Estimates for ideal, clean interfaces

| Compound | Functional | Remark | Ideal work of separation [J m⁻²] |
|---|---|---|---|
| body-centered cubic Mo(100) on cubic V$_3$Sn(100) | estimated r2SCAN+rVV10 | - | 5.2 |
| orthorhombic Sb$_2$Se$_3$(100) on cubic PbTiO$_3$(100) | estimated r2SCAN+rVV10 | - | 0.42 |
| P-6m2 WN(10-10) on P63/mmc InGaO3(11-20) | estimated r2SCAN+rVV10 | this method failed a lab check: work of separation | 1.43 |
| B35 CoSn(0001) on hexagonal AlB$_2$(10$\bar{1}$1) | estimated r2SCAN+rVV10 | - | 3.34 |
| cubic TmAu(100) on cubic RbF(100) | estimated r2SCAN+rVV10 | this method failed a lab check: work of separation | 0.57 |
| P63/mmc Tc(0001) on P42/mnm IrO2(101) | estimated r2SCAN+rVV10 | - | 3.96 |
| cubic Nb$_3$Pt(110) on monoclinic SrBi$_2$O$_4$(100) | estimated r2SCAN+rVV10 | this method failed a lab check: work of separation | 1.64 |
| P63/mmc Ti(10-11) on Pnma LaYO3(110) | estimated r2SCAN+rVV10 | this method failed a lab check: work of separation | 2.39 |
| tetragonal TaMoN(001) on cubic VN(100) | estimated r2SCAN+rVV10 | - | 1.45 |
| Ba(110) in contact with WO$_3$(010) | estimated r2SCAN+rVV10 | this method failed a lab check: a work of adhesion's change between two substrates | 2.67 |
| P63/mmc La(0001) on Fddd TiGe2(001) | estimated r2SCAN+rVV10 | - | 2.45 |
| cubic GaP(111)B on trigonal ZrS$_2$(0001) | estimated r2SCAN+rVV10 | - | 0.53 |
| cubic TiPtGe(110) on cubic GeTe(110) | estimated r2SCAN+rVV10 | - | 1.94 |
| Pm-3m PrB6(111) on Cm ScAl3N4(010) [wurtzite (11-20)] | estimated r2SCAN+rVV10 | this method failed a lab check: work of separation | 1.65 |
| cubic TiIr$_3$(110) on orthorhombic SrSn(111) | estimated r2SCAN+rVV10 | - | 3.07 |
| hexagonal LaCu$_2$(10$\bar{1}$1) on B1 TbTe(100) | estimated r2SCAN+rVV10 | - | 1.29 |
| cubic BaO(100) on monoclinic AlNbO$_4$(001) | estimated r2SCAN+rVV10 | - | 0.86 |
| rhombohedral Sb$_2$TeSe$_2$(0001) on wurtzite-derived Zn$_2$PN$_3$(100) | estimated r2SCAN+rVV10 | - | 0.52 |
| CuZn(110) in contact with Ni$_2$B(112) | estimated r2SCAN+rVV10 | this method has passed no lab check, and failed one on pairs that react | 3.39 |
| tetragonal TiH$_2$(112) on face-centered cubic Au(111) | estimated r2SCAN+rVV10 | - | 2.27 |
| Pt(001) in contact with V-terminated V$_3$Si(001) | estimated r2SCAN+rVV10 | this method has passed no lab check, and failed one on pairs that react | 5.93 |
| tetragonal Ta$_5$Ge$_3$(110) on rhombohedral RbTmO$_2$(10$\bar{1}$4) | estimated r2SCAN+rVV10 | this method failed a lab check: work of separation | 1.83 |
| Cmcm YGe(111) on P4/mbm Nb3B2(111) | estimated r2SCAN+rVV10 | - | 3.05 |
| orthorhombic HfSi(001) on monoclinic Ni$_5$Ge$_3$(100) | estimated r2SCAN+rVV10 | - | 3.74 |
| hexagonal Mg(0001) on hexagonal Si$_3$N$_4$(10$\bar{1}$0) | estimated r2SCAN+rVV10 | this method failed a lab check: work of separation | 2.35 |
| cubic HfW$_2$(111) on orthorhombic LiC(011) | estimated r2SCAN+rVV10 | this method failed a lab check: work of separation | 2.32 |
| W(110) on BaWO4(001) (scheelite structure) | estimated r2SCAN+rVV10 | this method failed a lab check: a work of adhesion's change between two substrates | 1.2 |
| rhombohedral Sb(0001) on tetragonal WSi$_2$(001) | estimated r2SCAN+rVV10 | - | 0.99 |
| hexagonal Mg(10$\bar{1}$1) on TiO$_2$(100) [P4$_2$/mnm] | estimated r2SCAN+rVV10 | this method failed a lab check: work of separation | 1.41 |
| C2/c Cu6Sn5(100) on R-3c Ba3W2O9(01-12) | estimated r2SCAN+rVV10 | this method failed a lab check: work of separation | 0.57 |
| Be(0001) in contact with LiCl(110) | estimated r2SCAN+rVV10 | this method failed a lab check: a work of adhesion's change between two substrates | 0.31 |
| orthorhombic PbBr$_2$(001) on chalcopyrite CaGeN$_2$(101) | estimated r2SCAN+rVV10 | - | 0.95 |